Machine-learning estimates, not calculations

compound, method, remark, work of separation [J/m²]
Pm-3m TiIr3(111) on F-43m CdTe(111)B, surrogate r2SCAN+rVV10, this method failed a lab check: work of separation, 2
Pb(100) on MgSb2O6(001), surrogate r2SCAN+rVV10, this method failed a lab check: work of separation, 1.55
P42/mnm MnF2(110) on Fm-3m CaF2(110), surrogate r2SCAN+rVV10, -, 0.69
MgAg(111) on PdSb2(111), surrogate r2SCAN+rVV10, -, 2.73
Nb(110)/W2B(101), surrogate r2SCAN+rVV10, "this method has passed no lab check, and failed one on pairs that react", 5.41
BaNb4O6(001) on Ca4As2O(001), surrogate r2SCAN+rVV10, this method failed a lab check: work of separation, 0.93
BaPdS2(110) on CuScO2(10-10), surrogate r2SCAN+rVV10, -, 0.45
rhombohedral Al2O3(0001) on AlInAs2(100) [zincblende (110)], surrogate r2SCAN+rVV10, -, 0.85
Sn(100)/Li3PO4(010), surrogate r2SCAN+rVV10, this method failed a lab check: a work of adhesion's change between two substrates, 0.34
SmRh(110) on CuInTe2(110), surrogate r2SCAN+rVV10, this method failed a lab check: work of separation, 1.69
Ti3B4(001) on In(101), surrogate r2SCAN+rVV10, -, 2.64
InP(100) on InGaO3(11-20), surrogate r2SCAN+rVV10, -, 1.5
PtSi(011) on Sr2B2O5(101), surrogate r2SCAN+rVV10, this method failed a lab check: work of separation, 1.2
Si(111) on Na2HgO2(001), surrogate r2SCAN+rVV10, -, 1.82
CuSe2(101) on CoPt(101), surrogate r2SCAN+rVV10, -, 2.11
TaIr3(110) on TbMg(100), surrogate r2SCAN+rVV10, -, 4.5
ThGe(100) on In(001), surrogate r2SCAN+rVV10, -, 1.27
Sr(111) on C-ended Ti3AlC(001) (antiperovskite structure), surrogate r2SCAN+rVV10, "this method has passed no lab check, and failed one on pairs that react", 1.44
Pb(001)/InTaO4(−111), surrogate r2SCAN+rVV10, this method failed a lab check: a work of adhesion's change between two substrates, 0.48
Cu(110) on PtGe(001), surrogate r2SCAN+rVV10, -, 2.68
TaS2(0001) on B6P(0001), surrogate r2SCAN+rVV10, this method failed a lab check: work of separation, 2.14
Pb(111)/TiAl-ended Ti3AlC(111), surrogate r2SCAN+rVV10, "this method has passed no lab check, and failed one on pairs that react", 2.15
Nb2B3(010) on Mo3Si(111), surrogate r2SCAN+rVV10, -, 5.31
RbBr(100) on CrI3(0001), surrogate r2SCAN+rVV10, -, 0.17